Machine-learning estimates, not calculations

| Formula | Functional | Remark | Work of separation [J/m²] |
|---|---|---|---|
| Pm-3n Nb3Au(111)/Cmcm HfSi2(010) | ML-estimated r²SCAN+rVV10 | - | 3.88 |
| I4/mmm Pt2Si(100) on Im-3m Na(100) | ML-estimated r²SCAN+rVV10 | - | 1.87 |
| Fm-3m Ag(110)/Fd-3m Co3O4(110) | ML-estimated r²SCAN+rVV10 | this method failed a lab check: work of separation | 1.66 |
| Pm-3m ThTe(110)/Pm-3m TmIn3(100) | ML-estimated r²SCAN+rVV10 | - | 1.63 |
| Pm-3m TiTc(100)/Pm-3m YMg(110) | ML-estimated r²SCAN+rVV10 | - | 3.57 |
| P63/mmc Mg(0001)/P4/nmm PrOI(001) | ML-estimated r²SCAN+rVV10 | this method failed a lab check: work of separation | 0.16 |
| Cmcm NbB(010)/Pnma YScO3(001) | ML-estimated r²SCAN+rVV10 | this method failed a lab check: work of separation | 2.58 |
| Fd-3m TiW(100) [bcc (100)]/F-43m AlSb(110) | ML-estimated r²SCAN+rVV10 | this method failed a lab check: work of separation | 2.72 |
| F-43m GaN(110)/Immm Na2PtO2(001) | ML-estimated r²SCAN+rVV10 | - | 1.96 |
| I4/mcm Ba3TiS5(001)/Fm-3m KF(100) | ML-estimated r²SCAN+rVV10 | - | 0.35 |
| I4/mmm TiAl3(101)/I41/amd YSi2(103) | ML-estimated r²SCAN+rVV10 | - | 2.61 |
| Pm-3m LuPd(100) on Pcca BiGaO3(100) | ML-estimated r²SCAN+rVV10 | this method failed a lab check: work of separation | 3.62 |
| I-4 ZnAl2Se4(001)/I-42d CaGeN2(001) | ML-estimated r²SCAN+rVV10 | - | 1.4 |
| Fd-3m MgCu2(100)/Fd-3m ScNi2(100) | ML-estimated r²SCAN+rVV10 | - | 4.09 |
| Fm-3m Ir(111)/Fm-3m NbC(100) | ML-estimated r²SCAN+rVV10 | - | 3.46 |
| Os(0001) on a MgO(001) substrate | ML-estimated r²SCAN+rVV10 | this method failed a lab check: a work of adhesion's change between two substrates | 0.99 |